Surrogate-model predictions

{"formula": "monoclinic HfO2", "sg": "P2_1/c", "case": "Li(i)-F(i) pair", "xc": "estimated HSE06", "binding energy Eb for (F(i)-Li(i))^0 from F(i)^- + Li(i)^+ (> 0 is attractive) [eV]": 0.67}
{"formula": "4H-SiC", "case": "Cl(i)-C(i) pair", "xc": "ML-estimated HSE06", "binding energy Eb for EF at the VBM (> 0 is attractive) [eV]": 0.18}